Compound & Space group & System & Method & Remark & Result \\
\hline
fcc metallic silver & - & Cu as a dilute alloying solute & ML-DFT (r2SCAN) & - & E$_{sol}$ relative to the pure solute element 0.42 eV \\
AlGaN (Al fraction 0.0625)/In$_{0.125}$Al$_{0.75}$Ga$_{0.125}$N heterojunction (substrate: Mg$_{0.0625}$Zn$_{0.9375}$O(0001)) & - & - & ML-HSE06 + spin-orbit coupling & this method failed a lab check & conduction band offset E$_{c}$(In$_{0.125}$Al$_{0.75}$Ga$_{0.125}$N) − E$_{c}$(Al$_{0.0625}$Ga$_{0.9375}$N) 0.45 eV \\
AgLiSi & P6$_{3}$/mmc & - & ML-DFT (PBEsol) & - & modulus of rigidity 29.2 GPa \\
InGaP (In fraction 0.3125)/GaAsP (P fraction 0.6875) heterojunction (substrate: GaP(001)) & - & - & ML-HSE06 + spin-orbit coupling & this method failed a lab check & valence band offset E$_{v}$(In$_{0.3125}$Ga$_{0.6875}$P) − E$_{v}$(GaAs$_{0.3125}$P$_{0.6875}$) -0.10 eV \\